Estimated by a model fitted to DFT

1. P6/mmm NdGa2(10-11) on Cmcm NiB(110): ML-r²SCAN+rVV10 work of separation 3.1 J/m²
2. cubic YPd3(111)/rhombohedral NiS(11-20) interface: ML-r²SCAN+rVV10 work of separation 2.18 J/m²
3. tetragonal Gd2BiO2(101)/cubic TaC(100) interface: ML-r²SCAN+rVV10 work of separation 1.4 J/m²
4. orthorhombic TaNi3(100)/hexagonal Ti3Al(0001) interface: ML-r²SCAN+rVV10 work of separation 4.63 J/m²
5. tetragonal CoPt(100)/cubic BaNbO3(100) interface: ML-r²SCAN+rVV10 work of separation 2.76 J/m²
6. trigonal TiS2(0001)/rhombohedral CuInO2(01-12) interface: ML-r²SCAN+rVV10 work of separation 0.72 J/m²
7. P63/mmc Sm(0001) on R-3c Ga2O3(0001): ML-r²SCAN+rVV10 (remark: this method failed a lab check: work of separation) work of separation 2.77 J/m²
8. monoclinic Ni3Sn4(100)/hexagonal PdTe(10-11) interface: ML-r²SCAN+rVV10 work of separation 1.8 J/m²
9. cubic Xe(110)/rhombohedral CsICl2(01-12) interface: ML-r²SCAN+rVV10 work of separation 0.11 J/m²
10. tetragonal MgSiAs2(101)/cubic TiPtGe(110) interface: ML-r²SCAN+rVV10 work of separation 2.1 J/m²
11. hexagonal PbI2(0001) [4H polytype]/trigonal CaMg2N2(0001) interface: ML-r²SCAN+rVV10 work of separation 0.26 J/m²
12. cubic GaAs(110)/monoclinic GdTaO4(001) interface: ML-r²SCAN+rVV10 work of separation 0.57 J/m²
13. cubic Sc3InN(100)/trigonal ZrSe2(0001) interface: ML-r²SCAN+rVV10 (remark: this method failed a lab check: work of separation) work of separation 1.49 J/m²
14. hexagonal C(0001)/tetragonal WB(001) interface: ML-r²SCAN+rVV10 work of separation 0.45 J/m²
15. Fm-3m ScSe(100) on R-3m LiPb(01-12): ML-r²SCAN+rVV10 work of separation 0.57 J/m²
16. tetragonal AgLaOS(102)/tetragonal CaHI(001) interface: ML-r²SCAN+rVV10 work of separation 0.41 J/m²